Approximate values from a learned model (not simulated directly).

an ML model of a dielectric-dependent hybrid + SOC gives the BaSnxTi1−xO3 (x = 0.25)/LaAlxIn1−xO3 (x = 0.25) heterojunction, coherently strained to (001)-oriented K0.5Na0.5TaO3 (remark: this method failed a lab check) a valence band discontinuity ΔEv (positive if higher in the first layer) of -0.25 eV.

an ML model of a dielectric-dependent hybrid + SOC predicts that the LaxBi1−xScO3 (x = 0.5)/PbHfxTi1−xO3 (x = 0.5) heterojunction, coherently strained to (001)-oriented Ba0.5Sr0.5Hf0.25Sn0.75O3 (remark: this method failed a lab check) has a valence band discontinuity ΔEv (positive if higher in the first layer) of -0.14 eV.

an ML model of a dielectric-dependent hybrid + SOC gives the BaxCa1−xZrO3 (x = 0.5)/barium stannate heterojunction, coherently strained to (001)-oriented BaZrO3 (remark: this method failed a lab check) a valence band discontinuity ΔEv (positive if higher in the first layer) of -0.01 eV.

an ML model of a dielectric-dependent hybrid + SOC gives the sodium tantalate/lanthanum gallate heterojunction, coherently strained to (001)-oriented LaAl0.75In0.25O3 (remark: this method failed a lab check) a valence band discontinuity ΔEv (positive if higher in the first layer) of -0.24 eV.

an ML model of a dielectric-dependent hybrid + SOC gives the LaGaxSc1−xO3 (x = 0.25)/CaHfxTi1−xO3 (x = 0.25) heterojunction, coherently strained to (001)-oriented LaSc0.5Lu0.5O3 (remark: this method failed a lab check) a valence band discontinuity ΔEv (positive if higher in the first layer) of -0.06 eV.

an ML model of a dielectric-dependent hybrid + SOC predicts that the β-Al0.5In0.25Ga1.25O3/β-(AlxGa1−x)2O3 (x = 0.25) heterojunction, coherently strained to (010)-oriented β-Al0.5Ga1.5O3 (remark: this method failed a lab check) has a valence band discontinuity ΔEv (positive if higher in the first layer) of 0.06 eV.

an ML model of a dielectric-dependent hybrid + SOC predicts that the β-(InxGa1−x)2O3 (x = 0.125)/β-Al1.25In0.5Ga0.25O3 heterojunction, coherently strained to (−201)-oriented β-Al1.5In0.5O3 (remark: this method failed a lab check) has a valence band discontinuity ΔEv (positive if higher in the first layer) of 0.05 eV.

an ML model of a dielectric-dependent hybrid + SOC predicts that KTa0.75Nb0.25O3/CaSn0.75Ge0.25O3 on BiAlO3(001) (remark: this method failed a lab check) has a valence band discontinuity ΔEv (positive if higher in the first layer) of 0.44 eV.

an ML model of a dielectric-dependent hybrid + SOC predicts that the LaAlxSc1−xO3 (x = 0.75)/PbSnxTi1−xO3 (x = 0.25) heterojunction, coherently strained to (001)-oriented SrHf0.25Ti0.75O3 (remark: this method failed a lab check) has a valence band discontinuity ΔEv (positive if higher in the first layer) of -1.04 eV.

an ML model of a dielectric-dependent hybrid + SOC predicts that NaTaO3/BaSnO3 on AgNbO3(001) (remark: this method failed a lab check) has a valence band discontinuity ΔEv (positive if higher in the first layer) of 0.26 eV.

an ML model of a dielectric-dependent hybrid + SOC predicts that KNbO3/AgTaO3 on CaTiO3(001) (remark: this method failed a lab check) has a valence band discontinuity ΔEv (positive if higher in the first layer) of -0.85 eV.

an ML model of a dielectric-dependent hybrid + SOC predicts that the KNbxSb1−xO3 (x = 0.75)/KxNa1−xNbO3 (x = 0.5) heterojunction, coherently strained to (001)-oriented BiAl0.25Sc0.75O3 (remark: this method failed a lab check) has a valence band discontinuity ΔEv (positive if higher in the first layer) of -0.24 eV.

an ML model of a dielectric-dependent hybrid + SOC predicts that NaTaO3/Ba0.5Sr0.5TiO3 on SrTiO3(001) (remark: this method failed a lab check) has a valence band discontinuity ΔEv (positive if higher in the first layer) of -0.65 eV.

an ML model of a dielectric-dependent hybrid + SOC gives the barium titanate/BaxSr1−xTiO3 (x = 0.5) heterojunction, coherently strained to (001)-oriented Sr0.5Pb0.5ZrO3 (remark: this method failed a lab check) a valence band discontinuity ΔEv (positive if higher in the first layer) of 0.01 eV.

an ML model of a dielectric-dependent hybrid + SOC gives the SrxCa1−xSnO3 (x = 0.5)/lanthanum aluminate heterojunction, coherently strained to (001)-oriented LaAlO3 (remark: this method failed a lab check) a valence band discontinuity ΔEv (positive if higher in the first layer) of -0.57 eV.

an ML model of a dielectric-dependent hybrid + SOC gives the β-Al1.25In0.5Ga0.25O3/β-(AlxGa1−x)2O3 (x = 0.375) heterojunction, coherently strained to (001)-oriented β-Ga2O3 (remark: this method failed a lab check) a valence band discontinuity ΔEv (positive if higher in the first layer) of -0.05 eV.

an ML model of a dielectric-dependent hybrid + SOC gives YScO3/Ba0.5Ca0.5Zr0.25Hf0.75O3 on Ca0.5Pb0.5HfO3(001) (remark: this method failed a lab check) a valence band discontinuity ΔEv (positive if higher in the first layer) of 0.68 eV.

an ML model of a dielectric-dependent hybrid + SOC predicts that PbZrO3/BaZr0.25Ti0.75O3 on Ba0.5Pb0.5Zr0.5Sn0.5O3(001) (remark: this method failed a lab check) has a valence band discontinuity ΔEv (positive if higher in the first layer) of 0.60 eV.

an ML model of a dielectric-dependent hybrid + SOC predicts that the β-Al1.5In0.25Ga0.25O3/β-(AlxGa1−x)2O3 (x = 0.625) heterojunction, coherently strained to (001)-oriented β-Al0.75Ga1.25O3 (remark: this method failed a lab check) has a valence band discontinuity ΔEv (positive if higher in the first layer) of -0.04 eV.

an ML model of a dielectric-dependent hybrid + SOC predicts that the lead metastannate/barium titanate heterojunction, coherently strained to (001)-oriented YInO3 (remark: this method failed a lab check) has a valence band discontinuity ΔEv (positive if higher in the first layer) of 0.22 eV.

an ML model of a dielectric-dependent hybrid + SOC predicts that the BaxSr1−xTiO3 (x = 0.5)/KTaxSb1−xO3 (x = 0.5) heterojunction, coherently strained to (001)-oriented SrTiO3 (remark: this method failed a lab check) has a valence band discontinuity ΔEv (positive if higher in the first layer) of 0.95 eV.

an ML model of a dielectric-dependent hybrid + SOC predicts that LaScO3/PbHf0.25Ti0.75O3 on LaScO3(001) (remark: this method failed a lab check) has a valence band discontinuity ΔEv (positive if higher in the first layer) of -1.00 eV.

an ML model of a dielectric-dependent hybrid + SOC gives PbHf0.75Sn0.25O3/BiYO3 on LaScO3(001) (remark: this method failed a lab check) a valence band discontinuity ΔEv (positive if higher in the first layer) of -0.46 eV.

an ML model of a dielectric-dependent hybrid + SOC gives the β-Ga2O3/β-(InxGa1−x)2O3 (x = 0.25) heterojunction, coherently strained to (010)-oriented β-Ga2O3 (remark: this method failed a lab check) a valence band discontinuity ΔEv (positive if higher in the first layer) of -0.05 eV.